1. FeSr2BiO6 (No. 146): ML-r2SCAN+U (remark: without LO-TO splitting) highest Γ-point phonon frequency 647 cm^-1
2. Ir2Zr3Sc (No. 26): ML-DFT (r2SCAN) shear modulus 37.1 GPa
3. Hf3MgC4 (No. 139): ML-r2SCAN+rVV10 B0 218 GPa
4. β-In0.5Al1.5O3/β-Ga1.5In0.5O3, strained to β-Ga2O3 (001): an ML model of a dielectric-dependent hybrid + SOC (remark: this method failed a lab check) ΔEc (β-In0.5Ga1.5O3 relative to β-Al1.5In0.5O3) -1.13 eV
5. TaAlCaSrO6 (No. 146), Ta interstitial migration, ion charge: 2, path: the easiest: ML-HSE06 on a learned potential's paths E_mig 1.79 eV
6. BiSmO2S (No. 156): ML-DFT (r2SCAN) shear modulus 51 GPa
7. P63/mmc V2GaC(0001) on Fm-3m NaI(100): ML-r2SCAN+rVV10 with HSE06 band edges (remark: this method failed a lab check) n-type Schottky barrier height 0.56 eV
8. Mg5SeO4 (No. 72), interstitial Se (Se(i)), under the most favorable growth conditions for the defect: ML-r2SCAN with HSE06 band edges (remark: further charges may be stable) formation energy with the Fermi level at midgap 5.53 eV
9. Nb3Bi5O15 (No. 30): ML-r2SCAN+rVV10 hole effective mass 3.4 mₑ
10. ZnMgSe2 (No. 33), Li substituting for Mg (LiMg): ML-r2SCAN+rVV10 with HSE06 band edges (remark: further charges may be stable) acceptor ionization energy (0/-) 0.61 eV
11. shandite Sn2Co3S2, neutral Co monovacancy (VCo), Co-rich conditions: ML-DFT (r2SCAN) defect formation energy 0.61 eV
12. AgInTeSe (I212121), interstitial Na: an ML model of the study of a defect (r2SCAN+rVV10, against HSE06's band edges) (remark: further charges may be stable) defect formation energy at mid-gap under the most favorable growth conditions 0.72 eV
13. VHf2NaF11 (No. 12): ML-hybrid DFT (HSE06) estimated VBM–CBM gap 3.93 eV
14. AlV8 (No. 139): ML-DFT (r2SCAN) estimated VBM–CBM gap 0.00 eV
15. ZrRu/InGaAs2(001) stack: ML-DFT (r2SCAN) interface energy E_int 0.50 J m⁻²
16. Ca0.5Pb0.5TiO3/Pb0.5Sr0.5TiO3, strained to PbSn0.75Zr0.25O3 (001): an ML model of a dielectric-dependent hybrid + SOC (remark: this method failed a lab check) ΔEv (Pb0.5Ca0.5TiO3 relative to Sr0.5Pb0.5TiO3) 0.06 eV
17. WP2/GaN(0001) stack: ML-r2SCAN with HSE06 band edges (remark: this method failed a lab check) n-type Schottky barrier height 0.83 eV
18. melt-quenched amorphous Ge26Si36S38 (at.%): ML-r2SCAN with HSE06's shift (remark: a learned potential made the glass; this method failed a lab check) estimated Tauc bandgap Eg 1.29 eV
19. AuPd3As8 (No. 148), (10-11)-oriented surface: ML-DFT (r2SCAN) electron work function 4.87 eV
20. In2Ir2Ac (No. 137), single In ↔ Ac site swap, charge: 0: ML-DFT (r2SCAN) swap energy ΔE_swap for two nearby atoms 2.13 eV
21. Al3K3Se2S4 (No. 166): ML-hybrid DFT (HSE06) electronic contribution to the dielectric constant 3.83
22. Ga2Mn3Y8Si3 (No. 25), (001)-oriented surface: ML-BEEF-vdW, on RPBE's structures adsorption energy ΔE_ads of CO calculated with the BEEF-vdW functional -1.89 eV
23. Ti2GaSb3 (P-4m2), (001) surface: ML-RPBE hydrogen adsorption energy calculated with the RPBE functional 0.12 eV
24. Cd7Sc2O12 (No. 166), (0001)-oriented surface: ML-DFT (r2SCAN) electron work function 6.14 eV
25. HgMg3O4 (No. 65), F substituting for O (FO): ML-hybrid DFT (HSE06) (remark: further charges may be stable) (+/0) level relative to the valence band maximum 2.14 eV
26. BiLiO2 (No. 9): ML-r2SCAN+U (remark: without LO-TO splitting) highest Γ-point phonon frequency 597 cm^-1
27. Tl2MgSnTe4 (I-42m): ML-r2SCAN+rVV10 CBM effective mass 0.34 mₑ
28. melt-quenched amorphous (Ta2O5)0.374(SiO2)0.351(Al2O3)0.153(MgO)0.122: an ML model of a learned potential ρ 5.02 g/cm3
29. melt-quenched amorphous B0.44Si0.36Ge0.2O1.024N0.504: ML-r2SCAN with HSE06's shift (remark: a learned potential made the glass; this method failed a lab check) estimated Tauc bandgap Eg 4.70 eV
30. SnIr6Sc (No. 225), neutral Sc monovacancy (VSc), Sc-rich conditions: ML-DFT (r2SCAN) defect formation energy 4.81 eV
31. KCuMoO5H (No. 62): ML-DFT (r2SCAN) B0 46.4 GPa
32. SrTi6Al4 (R-3m), (10-14) surface: ML-DFT (r2SCAN) surface energy per unit area 1.49 J m⁻²